1. amorphous Si–Zr–O–N (29 at.% Si, 9.7 at.% Zr, 29.4 at.% O and 31.9 at.% N): ML-r2SCAN+rVV10 (remark: a learned potential made the glass) mass density ρ_m 3.52 g/cc
2. Ra5Gd2Pa2TeO16 [P4/m], neutral oxygen vacancy (V(O)), O-rich: ML-r2SCAN E_f 3.34 eV
3. LiSmP4O12(311) slab [C2/c]: ML-r2SCAN (remark: 4f levels left out) IP 7.93 eV
4. 1L-BiOI/zirconium silicon telluride interface: ML-r2SCAN+rVV10 with HSE06 band edges (remark: this method failed a lab check) E_c − E_F at the interface 0.10 eV
5. PtGeSe [Pca21], interstitial W: ML-HSE06 (remark: further charges may be stable) (1+/0) defect level above the top of the valence band 0.70 eV
6. Ba(110) on WO3(001) (monoclinic tungsten trioxide structure): ML-r2SCAN+rVV10 (remark: this method failed a lab check) separation work 2.83 J/m²
7. PdPb2 on a zinc oxide (10-10) substrate: ML-r2SCAN interfacial energy 0.94 J/m²
8. Sc4Rh2O9 [P-3c1], scandium vacancy (V(Sc)): ML-HSE06 (remark: further charges may be stable) (0/1-) defect level above the top of the valence band 0.83 eV
9. Pd7Ge [Fm-3m]: ML-PBEsol E_f -0.18 eV/atom
10. CaIn2Te4 [R-3m]: ML-r2SCAN and r2SCAN+rVV10 static k value 11.6
11. hafnium trialuminide on a silicon(111) substrate, with interfacial Ge: ML-r2SCAN interfacial energy 1.08 J/m²
12. La3ZrIn12AsRh4 [Pnma], (101) surface: ML-PBEsol workfunction 3.87 eV
13. P63/mmc AuSn(10-10) on C2/c SnNb2O6(100): ML-r2SCAN+rVV10 with HSE06 band edges (remark: this method failed a lab check) E_c − E_F at the interface 0.72 eV
14. amorphous Al23.8P7.7Mg6.9O61.7: ML-r2SCAN+rVV10 (remark: a learned potential made the glass) mass density ρ_m 2.93 g/cc
15. YZn2AlSe5 [R3m]: ML-r2SCAN mean κ_lat at 300 K with no phonon–isotope scattering (r2SCAN phonon BTE) 5.1 W/m-K
16. B4C [Cmc21]: ML-r2SCAN (remark: without LO-TO splitting) highest Γ-point phonon frequency 1514 cm^-1